{"formula": "NaBTe2", "sg": "I-42d", "case": "(110) surface", "xc": "ML-r2SCAN", "ionization potential [eV]": 4.85}
{"formula": "(102) La2CoRuC2 surface", "sg": "P42/mmc", "xc": "ML-r2SCAN", "surface energy [J/m2]": 1.42}
{"formula": "Ag3AsSe3", "sg": "P-1", "xc": "ML-r2SCAN+rVV10 and HSE06", "static dielectric constant": 12.0}
{"formula": "CePuBr5", "sg": "P21/m", "xc": "ML-r2SCAN+rVV10", "formation energy [eV/atom]": -2.05}
{"formula": "orthorhombic CaTiO3 (010) grown on t-HfO2 (001)", "xc": "ML-r2SCAN+rVV10 with HSE06 band edges", "valence offset (film less substrate) [eV]": 0.96}
{"formula": "CaMnSe2", "sg": "P-4m2", "case": "temperature: 300 K", "xc": "ML-r2SCAN+rVV10", "isotopically pure lattice thermal conductivity [W/(m K)]": 4.2}
{"formula": "amorphous Co60Ta23C10Ge7", "xc": "ML-r2SCAN", "remark": "a learned potential made the glass", "density [g/cm³]": 11.47}
{"formula": "ZnAl2HfN4", "sg": "R-3m", "xc": "ML-r2SCAN", "shear modulus [GPa]": 98}
{"formula": "Se7F", "sg": "P-3m1", "xc": "ML-r2SCAN+rVV10", "bulk modulus [GPa]": 23.9}
{"formula": "KSr2Si3O8(OH)", "sg": "P-1", "xc": "ML-r2SCAN", "formation energy [eV/atom]": -2.95}
{"formula": "Ca3Ti5Zr2N10", "sg": "C2/m", "xc": "ML-r2SCAN", "bulk modulus [GPa]": 218}
{"formula": "Y3GaO6", "sg": "R-3", "case": "temperature: 300", "xc": "ML-r2SCAN", "mean lattice thermal conductivity with one isotope of each element at 300 K by the Boltzmann equation in r2SCAN [W/(m K)]": 8.6}
{"formula": "LuSiGeOs2", "sg": "R-3m", "xc": "ML-r2SCAN", "plasma frequency [eV]": 4.41}
{"formula": "BiSnS3", "sg": "R-3", "case": "(21-34) surface", "xc": "ML-r2SCAN+rVV10", "ionization potential [eV]": 5.23}
{"formula": "H25C30I2Br3N10O10", "sg": "P1", "xc": "ML-HSE06", "estimated band gap [eV]": 2.51}
{"formula": "monolayer WSi2N4 contacted by MoSi2 (110)", "xc": "ML-r2SCAN+rVV10", "unrelaxed work of separation [J/m²]": 0.37}